Machine-learning estimates for real and hypothetical materials

ML-r2SCAN meta-GGA predicts that Ta16Sc15TlO64 (C2, #5) has a hole mass of 5.7 m_e.
ML-r²SCAN+rVV10 predicts that Al2Ni2MoSeO12 (P21) has a mean electron effective mass of 3.5 electron masses.